In$_{0.75}$Ga$_{0.25}$As$_{0.25}$P$_{0.75}$/AlAs on GaAs(110) / ML-HSE06 + SOC / estimated energy gap of AlAs 2.0 eV